* thallium silver titanium fluoride TlAgTiF6 [P3, no. 143], (01-12) facet, from the bulk band edges: ML-hybrid DFT (HSE06) ionization potential 7.92 eV